{"compound": "LiSbP2S6", "space_group": "Ibam", "method": "ML-r²SCAN+rVV10", "mh [m_e]": 1.53}
{"compound": "CsNa4AgP2", "space_group": "P6_3/mmc", "method": "ML-r²SCAN+rVV10", "mh [m_e]": 1.65}